Calculated results with some random noise added

monoclinic HfO2 [P21/c], substitutional Ba on the Hf site next to the La-on-Hf substitution | approximate HSE06 | fixed-charge binding energy for Ba_Hf(-2) + La_Hf(-1) → Ba_Hf–La_Hf(-3): 0.26 eV